Estimated by a model fitted to DFT

## boron nitride (F-43m, cubic), Be_B-Y_B
ML-estimated hybrid DFT (HSE06) results
remark: shallow levels aren't counted
charge-state transition level (0/-) referenced to the VBM: 1.48 eV

## wurtzite GaN (P63mc), Mg on Ga's site next to Y on Ga's site
ML-hybrid DFT (HSE06) results
remark: shallow levels aren't counted
charge-state transition level (0/-) referenced to the VBM: 0.21 eV

## 4H-silicon carbide, V_C-K_i
surrogate hybrid DFT (HSE06) results
remark: shallow levels aren't counted
charge-state transition level (3+/2+) referenced to the VBM: 0.84 eV

## wurtzite aluminum nitride (P63mc, hexagonal), Ba_Al-Be_i
surrogate hybrid DFT (HSE06) results
remark: shallow levels aren't counted
charge-state transition level (+/-) referenced to the VBM: 4.64 eV

## cuprite dicopper oxide, In_Cu-W_Cu
surrogate hybrid DFT (HSE06) results
remark: shallow levels aren't counted
charge-state transition level (2+/+) referenced to the VBM: 0.64 eV

## hexagonal La2O3 (P-3m1), Zn on La's site next to a vacancy of O
ML-predicted hybrid DFT (HSE06) results
remark: shallow levels aren't counted
charge-state transition level (3-/4-) referenced to the VBM: 5.13 eV

## monoclinic zirconium oxide, Ba_Zr-C_O
surrogate hybrid DFT (HSE06) results
remark: shallow levels aren't counted
charge-state transition level (6+/4+) referenced to the VBM: 0.6 eV

## alpha-Al2O3 (R-3c), C on Al's site next to Sr on Al's site
ML-estimated hybrid DFT (HSE06) results
remark: shallow levels aren't counted
charge-state transition level (3+/2+) referenced to the VBM: 0.09 eV